{"formula": "RuB2/Ge(001)", "xc": "ML-DFT (r2SCAN)", "interfacial energy [J m⁻²]": 1.41}
{"formula": "RuAl(110)/Nb2C(0001) (anti-CdI2 type) interface", "xc": "ML-r2SCAN+rVV10", "remark": "this method failed a lab check", "interfacial cleavage energy [J m⁻²]": 5.11}
{"formula": "ScW2Mo", "sg": "P3m1", "xc": "ML-DFT (r2SCAN)", "formation energy [eV atom⁻¹]": 0.04}
{"formula": "CrTe2 bilayer", "xc": "ML-r2SCAN+rVV10", "remark": "this method failed a lab check", "reversible work of separation per unit interface area [J m⁻²]": 0.509}
{"formula": "(2 1 0)-oriented L12 DyAl3 surface", "xc": "ML-DFT (r2SCAN)", "E_surf [J m⁻²]": 1.31}
{"formula": "BaMgAsF", "sg": "P4/nmm", "case": "C atom occupying an As lattice site", "xc": "ML-hybrid DFT (HSE06)", "remark": "further charges may be stable", "(0/-1) level relative to the valence band maximum [eV]": 1.17}
{"formula": "Ba6Ga2RuO12", "sg": "Cc", "xc": "ML-DFT (r2SCAN)", "conduction-band effective mass [m₀]": 17.6}
{"formula": "Li2CuGa", "sg": "F-43m", "xc": "ML-DFT (r2SCAN)", "room-temperature resistivity [μΩ-cm]": 7.2}